Approximate values from a learned model for materials that may not exist (not simulated directly):

Crystal	Space group	Case	Functional	Remark	Result
SnPt	Cmcm, #63	neutral Pt vacancy, at the Pt-rich extreme	ML-r2SCAN	-	E_form 1.15 eV
Ba3H2CSe	Ibam, #72	-	ML-r2SCAN	-	modulus of rigidity (G) 15.9 GPa
Tl2Sc6CO	P4/mmm, #123	(101) face	ML-r2SCAN	-	WF 3.50 eV
Bi2GeSe4	R3m, #160	-	ML-r2SCAN	-	estimated band gap 0.41 eV
SrCa6O17P4	R-3m, #166	(01-12) face	ML-r2SCAN	-	surface energy per unit area 0.95 J/m²
U7Ni2O16	I4_1/amd, #141	-	ML-r²SCAN+U	-	estimated band gap 0.33 eV
amorphous SiO2/HfO2 gate stack with TiO_x dipole layer	-	-	ML-r2SCAN	a learned potential made the glass; this method failed a lab check; the HfO2 is largely crystalline	ΔVth -0.090 V
Ta4V	C2/m, #12	-	ML-r2SCAN	-	heat of formation 0.01 eV/atom
CaAl2O4 (calcium monoaluminate)	P2_1/m, #11	(001) face	ML-r2SCAN	-	Ead of O using r²SCAN 2.20 eV
CuP4Se3Br	P1, #1	-	ML-r²SCAN+rVV10	-	electron effective mass m* 1.13 m₀
Cd2Ge2AsP3	C2, #5	As vacancy	ML-r²SCAN with HSE06 band edges	further charges may be stable	(+1/0) donor level above the valence band 0.33 eV
non-crystalline NiFeCu (atomic ratio Ni:Fe:Cu = 49:38:13)	-	-	ML-r2SCAN	a learned potential made the glass; the modulus is about 15% above a fully relaxed glass's	E-modulus 131 GPa
Ni18SiSb17	Cm	(001) surface	ML-RPBE	-	E_ads(S) from RPBE -0.37 eV
SnAg3Y3S8	R-3m, #166	vanadium at the Sn position	ML-r²SCAN+rVV10 with HSE06 band edges	further charges may be stable	(0/-1) acceptor level above the valence band 0.78 eV
Ta20.7Nb6.5W1.1O71.6 glass	-	-	ML-r²SCAN+rVV10	a learned potential made the glass	mass density 6.56 g/cm^3
Fm-3m LiI(100) on R-3c AlF3(01-12)	-	-	ML-r²SCAN+rVV10	this method failed a lab check	work of separation 0.47 J/m²
Al13.9Si12.7Y10.9O62.5 glass	-	-	ML-r2SCAN	a learned potential made the glass	formation energy per atom (ΔEf) -3.26 eV/atom
TaOCl3	P4_2/mnm, #136	-	ML-r2SCAN	-	bulk modulus 19.6 GPa
ThRh2	Fd-3m	(111) surface	ML-r2SCAN	-	surface energy per unit area 1.76 J/m²
MnPd3Ag	P63/mcm	-	ML-r2SCAN	-	heat of formation -0.25 eV/atom
CdKSbCl6	P312, #149	-	ML-r²SCAN+rVV10	-	electron effective mass m* 1.27 m₀
Ca16B2PtS16	P6_3/m, #176	-	ML-r²SCAN and r²SCAN+rVV10	-	low-frequency dielectric constant 12.4
HgCu8GaGdCa	F-43m, #216	neutral Gd vacancy, at the Gd-rich extreme	ML-r2SCAN	-	E_form 2.54 eV
Imma Zn2SnO4(100) [spinel (110)] on I4/mmm Ba2PbO4(001)	-	-	ML-r²SCAN+rVV10	this method failed a lab check	work of separation 1.60 J/m²
Ba22.7Bi21.8O55.5 glass	-	-	ML-r²SCAN with HSE06's shift	a learned potential made the glass; this method failed a lab check	estimated Tauc optical gap 3.12 eV
Cd4ZnSe5	R3m	N on Se's site	an ML model of the study of a defect (r²SCAN+rVV10, against HSE06's band edges, with one trapped carrier's self-interaction removed)	further charges may be stable	ΔHf of the defect at EF = E_VBM + Eg/2 in its most favorable growth limit 2.74 eV
YB6(111) (Pm-3m) contact on GeF2(101) (P2_12_12_1)	-	-	ML-r²SCAN+rVV10 with HSE06 band edges	this method failed a lab check	φBn 2.06 eV
YPt2/diamond(111) metal-semiconductor junction	-	-	ML-r2SCAN	-	specific interface energy γi 3.65 J/m²
crystalline RuV on amorphous Al2O3	-	-	ML-r2SCAN	a learned potential made the glass; this method failed a lab check	Φm,eff 4.37 eV
SnZr3Ca4O12	P-1, #2	-	ML-r²SCANh	-	low-frequency dielectric constant 25.8
non-crystalline TiWGe (atomic ratio Ti:W:Ge = 62:31:7)	-	-	ML-r2SCAN	a learned potential made the glass	mass density 9.06 g/cm^3
AgPtAsS2	Cmc21	-	ML-r2SCAN	-	optical permittivity ε_opt 16.0